Surrogate-model predictions

formula; theory; remark; ideal work of separation (W_sep) [J m-2]
face-centered cubic Rh(100)/loellingite FeAs₂(001) interface; ML-r²SCAN+rVV10; this method failed a lab check: work of separation; 3.87
monoclinic Pt₃Si(110)/cubic Laves phase ZrW₂(111) interface; ML-r²SCAN+rVV10; -; 5.72